monoclinic KCaScBr6 in No. 4
functional: ML-hybrid DFT (HSE06)
predicted band gap E_g: 4.6 eV

Pnma SnS(100) on P-4m2 AlInP2(100) [zincblende (110)]
functional: ML-r2SCAN+rVV10
remark: this method failed a lab check
work of separation (WoS): 0.4 J/m2

triclinic Er4Ta3Ti2Cu9S22 in No. 1
functional: ML-HSEsol
formation energy per atom: -1.2 eV atom⁻¹

In0.4375Ga0.5625As/In0.5Ga0.5As0.875Sb0.125 on InP(001)
functional: ML-HSE06+SOC
remark: this method failed a lab check
conduction band offset of In0.5Ga0.5As0.875Sb0.125 with respect to In0.4375Ga0.5625As: 0.0 eV